Ba2Na2NiS2Te2 (I4/mmm, #139), Na vacancy (v(Na)) diffusion, ion charge: 1, path: the easiest by ML-r2SCAN on a learned potential's paths → migration barrier 0.46 eV
Be2N2Zn (I4/mmm, #139), N vacancy (v(N)) diffusion, ion charge: -3, path: the easiest by ML-HSE06 on a learned potential's paths → migration barrier 1.87 eV
Mn4S8Sn (R-3m, #166), Sn vacancy (v(Sn)) diffusion, path: the easiest by ML-r2SCAN on a learned potential's paths → migration barrier 1.07 eV
CrS4Sr (P21/c, #14), Sr vacancy (v(Sr)) diffusion, ion charge: 2, path: the easiest by ML-r2SCAN on a learned potential's paths → migration barrier 1.24 eV
As2Ni7Sc (Immm, #71), Ni vacancy (v(Ni)) diffusion, path: the easiest by ML-r2SCAN on a learned potential's paths → migration barrier 0.83 eV
FeInO5Pt (P2/m, #10), Fe vacancy (v(Fe)) diffusion, ion charge: 2, path: the easiest by ML-r2SCAN+U on a learned potential's paths → migration barrier 1.77 eV
GeHf2N (P63/mmc, #194), N vacancy (v(N)) diffusion, path: the easiest by ML-r2SCAN on a learned potential's paths → migration barrier 2.56 eV
Sb3Sn2 (P4/mbm, #127), interstitial Sb (Sb(i)) diffusion, path: the easiest by ML-r2SCAN on a learned potential's paths → migration barrier 0.24 eV
Cl2F4K2Pd (I4/mmm, #139), F vacancy (v(F)) diffusion, ion charge: -1, path: the easiest by ML-r2SCAN on a learned potential's paths → migration barrier 0.50 eV
In7Si (R3m, #160), interstitial Si (Si(i)) diffusion, path: the easiest by ML-r2SCAN on a learned potential's paths → migration barrier 0.30 eV
BaNiO8S2 (R-3, #148), Ba vacancy (v(Ba)) diffusion, ion charge: 2, path: the easiest by ML-r2SCAN+U on a learned potential's paths → migration barrier 2.91 eV
CaNb2O6 (Pbcn), Ca migration by the vacancy mechanism, charge: 2, path: the easiest by ML-r2SCAN on a learned potential's paths → migration barrier 1.63 eV